Rough figures, taken from calculations and perturbed at random

According to approximate HSE06, a complex of Y on the Hf sublattice and Ca at a site normally held by Hf at nearest-neighbour separation in monoclinic HfO2 (space group P21/c) (remark: the host may rearrange around Ca_Hf–Y_Hf(-1)) has a -1/-3 level, VBM-referenced of 1.38 eV.
At the approximate r2SCAN level, Ta atom at an interstitial site in charge state +3 in ZnO (space group P63mc) (wurtzite) (remark: In r2SCAN a form with the displaced host atom further from the guest, or the host further rearranged, lies up to 0.6 eV below the lowest compact form; In r2SCAN, at the highest saddle, a mostly filled level lies 0.18 eV above the host's conduction edge, so with that method's gap the defect may not hold this charge there) shows a kinetic barrier to long-range diffusion (within the (0 0 1) plane) of 0.79 eV.
At the approximate HSE06 level, the nearest-neighbour pair of Mo at a site normally held by In and Sn occupying one In site in bixbyite In2O3 shows a charge transition level (+4/+3) below the conduction band minimum of 1.64 eV.
According to approximate r2SCAN, the +4 state of diffusing Hf interstitials in zinc-blende InP has a migration barrier (in all three dimensions) of 2.71 eV.
According to approximate r2SCAN, the 0 state of Zn_i in Cu2O (cuprite) has a diffusion barrier (in all three dimensions) of 0.54 eV.
At the approximate HSE06 level, the 1NN complex of a single Na atom replacing Zn with a vacant Zn site in cubic ZnS (remark: the host may rearrange around Na_Zn–v_Zn(0); Na_Zn–v_Zn can rearrange into a lower defect) shows a E(0/-1) − E_VBM of 0.19 eV.
At the approximate HSE06 level, a N_O substitution paired with a Ti atom occupying a Hf site in HfZrO4 (space group Pc) (an ordered alloy) shows a neutral complex dissociation energy of 0.25 eV.
At the approximate r2SCAN level, mobile interstitial Zr, q = +1 in Si (diamond-cubic, unpaired electrons: 3) (remark: If the spin changes on the way, to 1 unpaired electrons, the barrier in r2SCAN could be as low as 2.15 eV; If the spin changes on the way, to 1 unpaired electrons, the barrier in HSE06 could be as low as 2.20 eV) shows a migration barrier (in all three dimensions) of 2.57 eV.